Surrogate-model predictions

Compound, Symmetry, Case, Theory, Result
monoclinic HfO2, -, defect pair of the vanadium interstitial and sulfur incorporated on the oxygen sublattice, ML-HSE06, Eb for S_{O} (q = 0) + vanadium_{i} (q = +1) ⇌ (S_{O}–vanadium_{i}) (q = +1) (positive if bound) 0.52 eV
4H-SiC, -, substitutional O on the Si sublattice beside substitutional Ge on the Si sublattice, estimated HSE06, complex binding energy with E_F at the conduction band's bottom 0.26 eV
α-GaN, -, Sr on Ga's site next to interstitial Cu, ML-predicted HSE06, "energy lowering upon pairing, Sr_Ga(-1) + Cu_i(+2) → Sr_Ga–Cu_i(+1) 1.34 eV"
diamond cubic Si, Fd-3m, Se on the Si site paired with a Cu interstitial, ML-estimated HSE06, binding energy (positive if they attract) (between neutral defects) 0.78 eV